Surrogate-model predictions

compound  theory  remark  result
Ti9Se2(010)/TiRe(110) junction  surrogate r2SCAN+rVV10  -  work of separation (WoS) 3.52 J m-2
Ti3Al(0001)/Nb2O5(100) junction  surrogate r2SCAN+rVV10  this method failed a lab check: work of separation  work of separation (WoS) 3.78 J m-2
MoSi2(101)/Sn(100) junction  surrogate r2SCAN+rVV10  -  work of separation (WoS) 1.76 J m-2
P6/mmm AlB2(10-12) on Fm-3m LiF(100)  surrogate r2SCAN+rVV10  this method failed a lab check: work of separation  work of separation (WoS) 0.55 J m-2
Pm-3n Mo3Si(100) on P21/m TaSe3(001)  surrogate r2SCAN+rVV10  -  work of separation (WoS) 2.28 J m-2
Y(0001) on WO2(111) (tugarinovite structure)  surrogate r2SCAN+rVV10  this method has passed no lab check, and failed one on pairs that react  interfacial cleavage energy 2.78 J m-2
Cu(100)/Ca(110) junction  surrogate r2SCAN+rVV10  -  work of separation (WoS) 1.89 J m-2
RuAl(110)/HfN(100) junction  surrogate r2SCAN+rVV10  -  work of separation (WoS) 3.18 J m-2
Rh2P(111)/HfSiO4(100) junction  surrogate r2SCAN+rVV10  this method failed a lab check: work of separation  work of separation (WoS) 0.81 J m-2
LaNi2(100)/Cd(0001) junction  surrogate r2SCAN+rVV10  -  work of separation (WoS) 1.9 J m-2
NbRu(101)/CuPN2(101) junction  surrogate r2SCAN+rVV10  this method failed a lab check: work of separation  work of separation (WoS) 3.49 J m-2
Ag3Sn(100)/CaWO4(101) junction  surrogate r2SCAN+rVV10  this method failed a lab check: work of separation  work of separation (WoS) 0.49 J m-2
MgPd(110)/Pd2Ge(11-21) junction  surrogate r2SCAN+rVV10  -  work of separation (WoS) 2.49 J m-2
Nb3Sn(100)/WO3(001) junction  surrogate r2SCAN+rVV10  this method failed a lab check: work of separation  work of separation (WoS) 2.66 J m-2
Cmc21 Al4CO4(010) on R-3m Ba2NF(10-14)  surrogate r2SCAN+rVV10  -  work of separation (WoS) 0.49 J m-2
Re(0001)/LaPO4(010)  surrogate r2SCAN+rVV10  this method failed a lab check: a work of adhesion's change between two substrates  interfacial cleavage energy 0.64 J m-2